Estimated by a model fitted to DFT

Formula & Space group & System & Functional & Remark & Result \\
\hline
monoclinic HfO2 & - & Zr at a Hf site paired with a Hf_i interstitial & ML-predicted HSE06 & shallow levels aren't counted & energy of the +4/+3 transition above the valence band top 3.37 eV \\
diamond & - & Cl on C's site next to Ge on C's site & ML-estimated HSE06 & - & binding energy (positive if they attract) (Fermi level at the valence band's top) -0.06 eV \\
alpha-Al2O3 & R-3c & 1NN complex of the Al monovacancy with the Na_i defect & ML-estimated HSE06 & - & binding energy (positive if they attract) (v_Al(+2) + Na_i(+1) → v_Al–Na_i(+3)) 0.48 eV \\
InGaZnO4 & P2/m & nearest-neighbour configuration of a single Mg atom replacing Ga and Si at a site normally held by Zn, an ordered alloy & surrogate HSE06 & - & binding energy in the neutral charge state 3.36 eV \\